Output of a DFT surrogate for real and hypothetical materials (not simulated directly):

Q: What does ML-r²SCAN give for Ta4Ir5Ga (space group C2/m, #12)?
A: The plasma frequency is 3.83 eV.

Q: What does ML-r²SCAN give for Cs2Al2Si3O10 (space group Fdd2, #43)?
A: The energy of formation is -3.01 eV/atom.

Task: estimate the ML-r2SCAN+rVV10 result for RbLi2SbS4 (space group I-42m, #121).
Answer: energy of formation -1.04 eV/atom

Q: What does ML-r²SCAN give for a Ta3In electrode on a-Al2O3, interfacial oxygen 7 nm⁻² (remark: a learned potential made the glass)?
A: The unrelaxed work of separation is 1.87 J/m².

Task: estimate the ML-r²SCAN result for CaPtGe (space group P213, #198).
Answer: plasma frequency 2.96 eV

Task: estimate the ML-r2SCAN with HSE06 band edges result for the SiGe(110)–TiNi2Ga interface (remark: this method failed a lab check).
Answer: electron barrier 0.55 eV

Task: estimate the ML-r²SCAN result for Ru7Ga6 (space group R-3m, #166).
Answer: shear modulus 83 GPa

Task: estimate the ML-r²SCAN result for TiAl2 on AlGaN2(10-10).
Answer: interface energy 0.85 J/m²

Q: What does an ML model of a learned potential give for amorphous silicon yttrium oxynitride (Y/(Si+Y) = 0.09, N/(N+O) = 0.07)?
A: The density is 2.51 g/cm³.

Q: What does ML-r²SCAN give for Ti4SiC3 MAX phase?
A: The phonon-limited resistivity at 300 K is 20.8 μΩ cm.

Task: estimate the ML-r²SCAN result for the InGaP2(001)–NbN interface.
Answer: interface energy 0.53 J/m²

Task: estimate the ML-r2SCAN+rVV10 with HSE06 band edges result for Ag(111) on a V2O5(001) substrate.
Answer: electron barrier 0.55 eV

Task: estimate the ML-r²SCAN result for Mo0.57W0.27Al0.16 metallic glass (remark: a learned potential made the glass; the modulus is about 15% above a fully relaxed glass's).
Answer: Young's modulus 186 GPa

Task: estimate the ML-r2SCAN+rVV10 result for the W(111)/1L Bi2Se3 junction.
Answer: unrelaxed work of separation 4.62 J/m²

Task: estimate the ML-r²SCAN result for Ta2Nb3SiNi9Ge (space group R-3m).
Answer: plasma frequency 2.36 eV

Task: estimate the ML-r2SCAN+rVV10 with HSE06 band edges result for Pt(001) on ThO2(111) (fluorite structure).
Answer: electron barrier 3.25 eV